Predictions of a model fitted to DFT (not first-principles results):

Formula & Method & Remark & Result \\
\hline
In0.875Al0.125As/In0.6875Al0.3125As on InP(110) & ML-HSE06 with spin–orbit coupling & this method failed a lab check & valence band lineup (In0.875Al0.125As measured from In0.6875Al0.3125As) 0.16 eV \\
In0.625Ga0.375As0.6875P0.3125/InP on Zn0.625Cd0.375Se(001) & ML-HSE06 with spin–orbit coupling & this method failed a lab check & valence band lineup (In0.625Ga0.375As0.6875P0.3125 measured from InP) 0.34 eV \\
In0.25Ga0.75As0.6875P0.3125/In0.4375Ga0.5625As0.125P0.875 on AlAs0.25P0.75(001) & ML-HSE06 with spin–orbit coupling & this method failed a lab check & valence band lineup (In0.25Ga0.75As0.6875P0.3125 measured from In0.4375Ga0.5625As0.125P0.875) 0.33 eV \\
SiGe (25% Ge)/SiGe (40.625% Ge) on Si0.40625Ge0.59375(001) & ML-HSE06 with spin–orbit coupling & this method failed a lab check & valence band lineup (Si0.75Ge0.25 measured from Si0.59375Ge0.40625) -0.08 eV \\
In0.0625Al0.75Ga0.1875Sb/In0.75Ga0.25As0.0625P0.9375 on GaAs(001) & ML-HSE06 with spin–orbit coupling & this method failed a lab check & valence band lineup (In0.0625Al0.75Ga0.1875Sb measured from In0.75Ga0.25As0.0625P0.9375) 1.18 eV \\
In0.875Al0.125As0.125P0.875/ZnSe on GaAs(001) & ML-HSE06 with spin–orbit coupling & this method failed a lab check & valence band lineup (In0.875Al0.125As0.125P0.875 measured from ZnSe) 0.59 eV \\
In0.375Al0.625As0.1875P0.8125/Al0.875Ga0.125As on GaP(001) & ML-HSE06 with spin–orbit coupling & this method failed a lab check & valence band lineup (In0.375Al0.625As0.1875P0.8125 measured from Al0.875Ga0.125As) -0.23 eV \\
ZnSeTe (25% Te)/Zn0.1875Cd0.3125Mg0.5Se on InP(110) & ML-HSE06 with spin–orbit coupling & this method failed a lab check & valence band lineup (ZnSe0.75Te0.25 measured from Zn0.1875Cd0.3125Mg0.5Se) 0.78 eV \\
Si0.5Ge0.4375Sn0.0625/Si on Si0.75Be0.25(001) & ML-HSE06 with spin–orbit coupling & this method failed a lab check & valence band lineup (Si0.5Ge0.4375Sn0.0625 measured from Si) 0.63 eV \\
SiGe (28.125% Ge)/SiGe (25% Ge) on Ge(001) & ML-HSE06 with spin–orbit coupling & this method failed a lab check & valence band lineup (Si0.71875Ge0.28125 measured from Si0.75Ge0.25) 0.01 eV \\
AlSb/In0.5625Al0.4375As0.875Sb0.125 on GaSb(110) & ML-HSE06 with spin–orbit coupling & this method failed a lab check & valence band lineup (AlSb measured from In0.5625Al0.4375As0.875Sb0.125) 0.25 eV \\
In0.375Ga0.625As0.75P0.25/In0.0625Al0.9375P on GaAs0.25P0.75(001) & ML-HSE06 with spin–orbit coupling & this method failed a lab check & valence band lineup (In0.375Ga0.625As0.75P0.25 measured from In0.0625Al0.9375P) 1.21 eV \\
In0.4375Ga0.5625As0.9375Sb0.0625/In0.5625Al0.125Ga0.3125As0.5Sb0.5 on InP(001) & ML-HSE06 with spin–orbit coupling & this method failed a lab check & valence band lineup (In0.4375Ga0.5625As0.9375Sb0.0625 measured from In0.5625Al0.125Ga0.3125As0.5Sb0.5) -0.43 eV \\
GaAs0.5P0.5/Al0.75Ga0.25As0.9375Sb0.0625 on GaAs(110) & ML-HSE06 with spin–orbit coupling & this method failed a lab check & valence band lineup (GaAs0.5P0.5 measured from Al0.75Ga0.25As0.9375Sb0.0625) 0.10 eV \\
Ge/InGaP (12.5% In) on GaAs(110) & ML-HSE06 with spin–orbit coupling & this method failed a lab check & valence band lineup (Ge measured from In0.125Ga0.875P) 0.92 eV \\
In0.3125Al0.1875Ga0.5Sb/InAs on InP(001) & ML-HSE06 with spin–orbit coupling & this method failed a lab check & valence band lineup (In0.3125Al0.1875Ga0.5Sb measured from InAs) 0.77 eV \\
InGaAs (18.75% In)/AlAsP (12.5% P) on InAs0.1875P0.8125(110) & ML-HSE06 with spin–orbit coupling & this method failed a lab check & valence band lineup (In0.1875Ga0.8125As measured from AlAs0.875P0.125) 0.51 eV \\
In0.375Ga0.625As0.4375Sb0.5625/In0.5Al0.4375Ga0.0625As0.875Sb0.125 on InAs(001) & ML-HSE06 with spin–orbit coupling & this method failed a lab check & valence band lineup (In0.375Ga0.625As0.4375Sb0.5625 measured from In0.5Al0.4375Ga0.0625As0.875Sb0.125) 0.40 eV \\
InAlAs (12.5% In)/InGaAs (43.75% In) on GaAs(110) & ML-HSE06 with spin–orbit coupling & this method failed a lab check & valence band lineup (In0.125Al0.875As measured from In0.4375Ga0.5625As) -0.61 eV \\
InAs/MgSe on CdSe(001) & ML-HSE06 with spin–orbit coupling & this method failed a lab check & valence band lineup (InAs measured from MgSe) 1.65 eV \\
MgSeTe (37.5% Te)/InAsP (25% P) on Si0.25Ge0.75(001) & ML-HSE06 with spin–orbit coupling & this method failed a lab check & valence band lineup (MgSe0.625Te0.375 measured from InAs0.75P0.25) -0.87 eV \\
In0.875Ga0.125As/InAs0.3125P0.6875 on CdS0.3125Se0.6875(110) & ML-HSE06 with spin–orbit coupling & this method failed a lab check & valence band lineup (In0.875Ga0.125As measured from InAs0.3125P0.6875) 0.25 eV \\
In0.375Al0.1875Ga0.4375As/InAsP (56.25% P) on GaAs(001) & ML-HSE06 with spin–orbit coupling & this method failed a lab check & valence band lineup (In0.375Al0.1875Ga0.4375As measured from InAs0.4375P0.5625) 0.03 eV \\
AlGaN (18.75% Al)/In0.125Al0.375Ga0.5N on GaN(10−10) & ML-HSE06 with spin–orbit coupling & this method failed a lab check & valence band lineup (Al0.1875Ga0.8125N measured from In0.125Al0.375Ga0.5N) 0.00 eV \\
GaAs/AlAs0.875P0.125 on AlAs0.75P0.25(001) & ML-HSE06 with spin–orbit coupling & this method failed a lab check & valence band lineup (GaAs measured from AlAs0.875P0.125) 0.67 eV \\
Si/In0.875Ga0.125As0.625P0.375 on In0.25Ga0.75As(001) & ML-HSE06 with spin–orbit coupling & this method failed a lab check & valence band lineup (Si measured from In0.875Ga0.125As0.625P0.375) -0.05 eV \\
Si0.34375Ge0.65625/Si0.78125Ge0.21875 on GaAs(110) & ML-HSE06 with spin–orbit coupling & this method failed a lab check & valence band lineup (Si0.34375Ge0.65625 measured from Si0.78125Ge0.21875) 0.25 eV \\
Ge0.90625Sn0.09375/Si on GaAs(001) & ML-HSE06 with spin–orbit coupling & this method failed a lab check & valence band lineup (Ge0.90625Sn0.09375 measured from Si) 0.83 eV \\
Zn0.8125Mg0.1875Se0.4375Te0.5625/Al0.3125Ga0.6875As0.8125Sb0.1875 on AlAs0.9375Sb0.0625(001) & ML-HSE06 with spin–orbit coupling & this method failed a lab check & valence band lineup (Zn0.8125Mg0.1875Se0.4375Te0.5625 measured from Al0.3125Ga0.6875As0.8125Sb0.1875) -0.37 eV \\
InGaAs (25% In)/GaAsP (56.25% P) on GaP(001) & ML-HSE06 with spin–orbit coupling & this method failed a lab check & valence band lineup (In0.25Ga0.75As measured from GaAs0.4375P0.5625) 0.48 eV \\
In0.25Ga0.75As0.6875Sb0.3125/In0.875Al0.125As0.3125P0.6875 on InP(001) & ML-HSE06 with spin–orbit coupling & this method failed a lab check & valence band lineup (In0.25Ga0.75As0.6875Sb0.3125 measured from In0.875Al0.125As0.3125P0.6875) 0.65 eV \\
GaSb/SiGe (34.375% Ge) on GaSb(110) & ML-HSE06 with spin–orbit coupling & this method failed a lab check & valence band lineup (GaSb measured from Si0.65625Ge0.34375) 0.14 eV \\